Learned estimates of DFT results for materials that may not exist.

ML-hybrid DFT (HSE06) run on La17Sn6MoO36 [P1] finished: estimated energy band gap = 2.13 eV
ML-hybrid DFT (HSE06) run on orthorhombic Ba2BiInS5 (barium bismuth indium sulfide) [Cmc21, orthorhombic] finished: estimated energy band gap = 2.32 eV
ML-hybrid DFT (HSE06) run on monoclinic GaRhSe3 (gallium rhodium selenide) [Pm, monoclinic] finished: estimated energy band gap = 1.44 eV
ML-GW (G0W0@HSE06) run on tetragonal SnZr3La3AcO14 [P4mm, tetragonal] finished: estimated energy band gap = 5.74 eV